Values estimated by a neural network for materials that may not exist

When amorphous Ag37Ge23As40 is calculated with ML-r²SCAN (remark: a learned potential made the glass), the low-frequency dielectric constant is 23.6. When amorphous Zn–B–Zr–O–N (23.8 at.% Zn, 13.7 at.% B, 8.2 at.% Zr, 41.3 at.% O and 13 at.% N) is calculated with ML-r²SCAN (remark: a learned potential made the glass), the low-frequency dielectric constant is 13.4. When amorphous SiAsTeSe (atomic ratio Si:As:Te:Se = 29:36:8:27) is calculated with ML-r²SCAN (remark: a learned potential made the glass), the low-frequency dielectric constant is 9.6. When amorphous GeAsTeSe (atomic ratio Ge:As:Te:Se = 10:18:48:24) is calculated with ML-r²SCAN (remark: a learned potential made the glass), the low-frequency dielectric constant is 18.9. We ran ML-r²SCAN on amorphous Sn43In43Si14 oxide (remark: a learned potential made the glass) and found that its low-frequency dielectric constant is 13.8. We ran ML-r²SCAN on amorphous Al–Si–Y–Ti–O (15.3 at.% Al, 9.3 at.% Si, 8.6 at.% Y, 4.1 at.% Ti and 62.7 at.% O) (remark: a learned potential made the glass) and found that its low-frequency dielectric constant is 10.4. We ran ML-r²SCAN on amorphous Ge37As18Te45 (remark: a learned potential made the glass) and found that its low-frequency dielectric constant is 24.6. When amorphous Hf–Sc–B–O (17.5 at.% Hf, 13.5 at.% Sc, 5.5 at.% B and 63.5 at.% O) is calculated with ML-r²SCAN (remark: a learned potential made the glass), the low-frequency dielectric constant is 17.4. When amorphous Al–B–Si–O–N (19.1 at.% Al, 10.8 at.% B, 10 at.% Si, 51.2 at.% O and 9 at.% N) is calculated with ML-r²SCAN (remark: a learned potential made the glass), the low-frequency dielectric constant is 6.30. We ran ML-r²SCAN on amorphous La–Sr–O (27.2 at.% La, 16 at.% Sr and 56.8 at.% O) (remark: a learned potential made the glass) and found that its low-frequency dielectric constant is 20.7. We ran ML-r²SCAN on amorphous PN (atomic ratio P:N = 87:13, 2.264 g/cc) (remark: a learned potential made the glass) and found that its low-frequency dielectric constant is 15.0. When amorphous K–Si–Na–P–O (17.7 at.% K, 15.5 at.% Si, 5.7 at.% Na, 5.3 at.% P and 55.8 at.% O) is calculated with ML-r²SCAN (remark: a learned potential made the glass), the low-frequency dielectric constant is 6.28. When amorphous Al53Si32In15 oxide is calculated with ML-r²SCAN (remark: a learned potential made the glass), the low-frequency dielectric constant is 7.8. When amorphous B40Se33Te27 is calculated with ML-r²SCAN (remark: a learned potential made the glass), the low-frequency dielectric constant is 10.3. We ran ML-r²SCAN on amorphous Ta–Lu–O (24.7 at.% Ta, 5.4 at.% Lu and 69.9 at.% O) (remark: a learned potential made the glass) and found that its low-frequency dielectric constant is 17.4. When amorphous Si–Al–B–O–N (31.4 at.% Si, 8 at.% Al, 4.9 at.% B, 3.3 at.% O and 52.4 at.% N) is calculated with ML-r²SCAN (remark: a learned potential made the glass), the low-frequency dielectric constant is 8.6. We ran ML-r²SCAN on amorphous Zr–Si–Te–O (26 at.% Zr, 5 at.% Si, 2.3 at.% Te and 66.7 at.% O) (remark: a learned potential made the glass) and found that its low-frequency dielectric constant is 19.3. We ran ML-r²SCAN on amorphous AlPCH (atomic ratio Al:P:C:H = 17:7:43:33, 1.934 g/cc) (remark: a learned potential made the glass) and found that its low-frequency dielectric constant is 7.6. When amorphous Si–Ca–B–O (18.1 at.% Si, 10.4 at.% Ca, 10 at.% B and 61.5 at.% O) is calculated with ML-r²SCAN (remark: a learned potential made the glass), the low-frequency dielectric constant is 6.31. We ran ML-r²SCAN on amorphous Si–Y–O (20.8 at.% Si, 15.1 at.% Y and 64.2 at.% O) (remark: a learned potential made the glass) and found that its low-frequency dielectric constant is 9.5. We ran ML-r²SCAN on amorphous BaNbAsSe (atomic ratio Ba:Nb:As:Se = 18:18:19:45) (remark: a learned potential made the glass) and found that its low-frequency dielectric constant is 16.6. We ran ML-r²SCAN on amorphous Ta62Al28Ba10 oxide (remark: a learned potential made the glass) and found that its low-frequency dielectric constant is 14.2. We ran ML-r²SCAN on amorphous Ge–Y–Sr–O (26.3 at.% Ge, 5 at.% Y, 4.3 at.% Sr and 64.4 at.% O) (remark: a learned potential made the glass) and found that its low-frequency dielectric constant is 9.5. When amorphous Al–Ta–Sr–O (16.8 at.% Al, 14.4 at.% Ta, 3.9 at.% Sr and 65 at.% O) is calculated with ML-r²SCAN (remark: a learned potential made the glass), the low-frequency dielectric constant is 12.4. We ran ML-r²SCAN on amorphous Y–Si–P–Hf–O (16.1 at.% Y, 8.7 at.% Si, 6.6 at.% P, 3.5 at.% Hf and 65.1 at.% O) (remark: a learned potential made the glass) and found that its low-frequency dielectric constant is 11.1. When amorphous Ti–Al–B–O–N (25.1 at.% Ti, 14 at.% Al, 3.4 at.% B, 20.1 at.% O and 37.4 at.% N) is calculated with ML-r²SCAN (remark: a learned potential made the glass), the low-frequency dielectric constant is 23.0. When amorphous SiC:H (66 at.% Si, 24 at.% C and 10 at.% H, 2.322 g/cc) is calculated with ML-r²SCAN (remark: a learned potential made the glass), the low-frequency dielectric constant is 15.0. When amorphous SiTeSe (atomic ratio Si:Te:Se = 37:42:21) is calculated with ML-r²SCAN (remark: a learned potential made the glass), the low-frequency dielectric constant is 8.6. When amorphous Sb38Ag9Ge7Te46 is calculated with ML-r²SCAN (remark: a learned potential made the glass), the low-frequency dielectric constant is 40.2. We ran ML-r²SCAN on amorphous Zn70Ge15Zr15 oxide (remark: a learned potential made the glass) and found that its low-frequency dielectric constant is 14.0. When amorphous In–Si–O (25.1 at.% In, 12.4 at.% Si and 62.5 at.% O) is calculated with ML-r²SCAN (remark: a learned potential made the glass), the low-frequency dielectric constant is 11.7. We ran ML-r²SCAN on amorphous In–Zn–Sn–Hf–O (29 at.% In, 6.5 at.% Zn, 3.2 at.% Sn, 1.6 at.% Hf and 59.7 at.% O) (remark: a learned potential made the glass) and found that its low-frequency dielectric constant is 16.1.